Estimated by a model fitted to DFT

Calculations on YP (100) deposited on LaRhO₃ (001) with surrogate r2SCAN+rVV10 (remark: this method failed a lab check: work of separation) yield a W_sep of 1.61 J m-2.
Calculations on polar orthorhombic ZrO₂ (100) deposited on La₂TiO₅ (100) with surrogate r2SCAN+rVV10 yield a W_sep of 1.89 J m-2.
With surrogate r2SCAN+rVV10, we obtain for Pm-3m TbZn(111) on P63/mmc BaAgSb(0001) (remark: this method failed a lab check: work of separation) a W_sep of 1.37 J m-2.
Calculations on P63/mmc Re(0001) on I4/mcm V5Si3(110) with surrogate r2SCAN+rVV10 yield a W_sep of 5.43 J m-2.
With surrogate r2SCAN+rVV10, we obtain for Mo₂B (101) deposited on PdCoO₂ (011̄2) a W_sep of 3.22 J m-2.
With surrogate r2SCAN+rVV10, we obtain for the Ce (001)/Mo-ended Mo₃Si (001) interface (remark: this method has passed no lab check, and failed one on pairs that react) a W_sep of 3.45 J m-2.
With surrogate r2SCAN+rVV10, we obtain for NbB₂ (101̄1) deposited on YGe (010) a W_sep of 2.69 J m-2.
Calculations on the CuAu (101)/LiYF₄ (112) interface with surrogate r2SCAN+rVV10 (remark: this method failed a lab check: a work of adhesion's change between two substrates) yield a W_sep of 0.44 J m-2.